Learned estimates of DFT results for possibly hypothetical materials (not simulated directly)

TiFe$_{2}$/GaAs(001) by ML-r2SCAN => energy per unit interface area 1.66 J m⁻²